Values estimated by a neural network for possibly hypothetical materials (not first-principles results):

Calculations on Ge<sub>10</sub>Sb<sub>23</sub>S<sub>67</sub> glass with an ML model of a learned potential yield a density of 3.38 g/cm³.
Calculations on 96.9PbO·3.1Nb<sub>2</sub>O<sub>5</sub> glass with ML-r²SCAN+rVV10 (remark: a learned potential made the glass) yield a Young's modulus of 30.1 GPa.
With ML-HSE, we obtain for lanthanum at the tellurium position in HgCd<sub>2</sub>Te<sub>2</sub>Se (space group Cmc2<sub>1</sub>) (remark: further charges may be stable) a transition level above valence band (0/-1) of 0.82 eV.
With ML-r²SCAN+rVV10 with HSE06 band edges, we obtain for the Ta (110)–single-layer Bi<sub>2</sub>Te<sub>3</sub> interface (remark: this method failed a lab check) an electron barrier of -0.55 eV.
Calculations on RhAu<sub>2</sub>Zn<sub>3</sub> (space group Cmmm) with ML-r²SCAN yield a plasma frequency of 6.21 eV.
Calculations on Ti2InC (space group R-3m) with ML-r²SCAN (remark: without LO-TO splitting) yield a highest zone-center phonon of 612 cm-1.
With ML-r²SCAN, quasi-harmonic to first order, we obtain for Gd<sub>2</sub>V<sub>3</sub>Cu<sub>4</sub>Au (space group Cmmm) a mean linear thermal expansion at 300 K by r2SCAN of 12.2 10⁻⁶/K.
With ML-HSE, we obtain for Ba<sub>3</sub>Ga<sub>3</sub>Cu<sub>2</sub>Pt (space group Cmc2<sub>1</sub>) an estimated band gap of 0.00 eV.
Calculations on the Al<sub>0.9375</sub>In<sub>0.0625</sub>N/Al<sub>0.75</sub>In<sub>0.25</sub>N interface, pseudomorphic on GaN(0001) with ML-HSE06 with spin–orbit coupling (remark: this method failed a lab check) yield a hole barrier from the first layer into the second of -0.37 eV.
Calculations on Hg3As4O12Br2 (space group P-1) with ML-r²SCAN yield an electronic permittivity by r2SCAN of 3.90.
Calculations on La2Sc8Ni2Ge4Pd3Pt2 (space group R3m) with ML-r²SCAN yield a formation energy of -0.97 eV/atom.
With ML-r²SCAN+rVV10, we obtain for (SiO<sub>2</sub>)<sub>0.63</sub>(HfO<sub>2</sub>)<sub>0.37</sub> glass (remark: a learned potential made the glass) a density of 4.55 g/cm³.